Surrogate-model predictions

estimated r2SCAN+rVV10 run on trigonal SiO2(10-10) on top of MnTiO3(01-12) finished: work of separation = 3.68 J/m^2
estimated r2SCAN+rVV10 run on Cu3Au(100) on top of IrSi(101) finished: work of separation = 3.48 J/m^2
estimated r2SCAN+rVV10 run on Nb(100) on top of Bi(0001) finished: work of separation = 2.2 J/m^2
estimated r2SCAN+rVV10 run on Ba5Nb4O15(0001) on top of AlF3(10-14) finished: work of separation = 0.58 J/m^2
estimated r2SCAN+rVV10 run on P63/mmc Ru(10-11) on Pm-3m VIr3(111) finished: work of separation = 5.85 J/m^2
estimated r2SCAN+rVV10 run on V3Si(100) on top of AlTi4N3(0001) finished: work of separation = 4.57 J/m^2
estimated r2SCAN+rVV10 run on Hf(0001) on Ti2N(101) (anti-rutile structure) (remark: this method has passed no lab check, and failed one on pairs that react) finished: work of separation = 3.8 J/m^2
estimated r2SCAN+rVV10 run on Rh(111) on top of Ti5Se4(100) finished: work of separation = 2.41 J/m^2
estimated r2SCAN+rVV10 run on HoTl(100) on top of NiSb(10-11) finished: work of separation = 3.26 J/m^2
estimated r2SCAN+rVV10 run on Hf5Ge3(10-11) on top of NiGe(101) finished: work of separation = 3.34 J/m^2
estimated r2SCAN+rVV10 run on Hf5Ge3(0001) on top of Bi(0001) finished: work of separation = 1.88 J/m^2
estimated r2SCAN+rVV10 run on Be(0001) on top of TaB2(10-11) finished: work of separation = 2.7 J/m^2